Estimates for ideal, clean interfaces

| crystal | functional | remark | W$_{sep}$ [J/m2] |
|---|---|---|---|
| ZrIr$_{3}$(100)/LiGa(100) | ML-predicted r2SCAN+rVV10 | - | 3.95 |
| Li(110)/ZnO(10$\bar{1}$0) | ML-predicted r2SCAN+rVV10 | this method failed a lab check: work of separation | 1.74 |
| Mo$_{2}$B(101)/Ca$_{4}$P$_{2}$O(001) | ML-predicted r2SCAN+rVV10 | this method failed a lab check: work of separation | 1.84 |
| TaMoN(001)/BaCO$_{3}$(001) | ML-predicted r2SCAN+rVV10 | this method failed a lab check: work of separation | 0.79 |
| Ba$_{2}$ZnN$_{2}$(001)/Cs$_{2}$O(10$\bar{1}$4) | ML-predicted r2SCAN+rVV10 | - | 0.82 |
| Pd(001) on NbO(110) | ML-predicted r2SCAN+rVV10 | this method has passed no lab check, and failed one on pairs that react | 3.64 |
| Pb(111) on corundum-structured Al$_{2}$O$_{3}$(0001) | ML-predicted r2SCAN+rVV10 | this method failed a lab check: a work of adhesion's change between two substrates | 0.57 |
| YCo$_{5}$(0001)/MnSb(10$\bar{1}$0) | ML-predicted r2SCAN+rVV10 | - | 2.77 |
| Nb$_{3}$Sn(110)/hexagonal Co(10$\bar{1}$0) | ML-predicted r2SCAN+rVV10 | - | 4.19 |
| ThRh$_{3}$(110)/PtGe$_{2}$(110) | ML-predicted r2SCAN+rVV10 | - | 3.96 |
| SrZnF$_{4}$(001)/CaS(100) | ML-predicted r2SCAN+rVV10 | - | 1.08 |
| CoB(001)/hexagonal Co(10$\bar{1}$1) | ML-predicted r2SCAN+rVV10 | - | 4.36 |
| CuZn(110) on Li$_{2}$O(110) | ML-predicted r2SCAN+rVV10 | this method failed a lab check: a work of adhesion's change between two substrates | 1.06 |
| V$_{3}$B$_{4}$(001)/BAs(110) | ML-predicted r2SCAN+rVV10 | this method failed a lab check: work of separation | 2.95 |
| RuS$_{2}$(100)/cubic CdSe(110) | ML-predicted r2SCAN+rVV10 | - | 0.5 |
| Ca$_{3}$SnO(100)/Fe$_{2}$O$_{3}$(10$\bar{1}$1) | ML-predicted r2SCAN+rVV10 | - | 2.43 |
| Mo$_{3}$Te$_{4}$(10$\bar{1}$1)/PtS(001) | ML-predicted r2SCAN+rVV10 | this method failed a lab check: work of separation | 0.69 |
| Sr(111) on IrO$_{2}$(110) | ML-predicted r2SCAN+rVV10 | this method has passed no lab check, and failed one on pairs that react | 3.53 |
| Ce(111) on Sr-terminated SrSnO$_{3}$(010) | ML-predicted r2SCAN+rVV10 | this method failed a lab check: a work of adhesion's change between two substrates | 1.54 |
| Fm-3m VH2(111) on Cmcm ScGe(001) | ML-predicted r2SCAN+rVV10 | - | 1.79 |
| V$_{8}$N(110)/NiB(110) | ML-predicted r2SCAN+rVV10 | - | 6.09 |
| Ba$_{3}$SnO(111)/CaCd$_{2}$P$_{2}$(0001) | ML-predicted r2SCAN+rVV10 | this method failed a lab check: work of separation | 1.39 |
| Ta$_{2}$C(0001)/RuB$_{2}$(110) | ML-predicted r2SCAN+rVV10 | - | 5.77 |
| Pb(111)/CoGe(100) | ML-predicted r2SCAN+rVV10 | - | 1.59 |